Predictions of a model fitted to DFT for real and hypothetical materials.

We ran ML-r2SCAN+rVV10 on amorphous Sb55Se45 (remark: a learned potential made the glass) and found that its average bond length is 2.732 Å.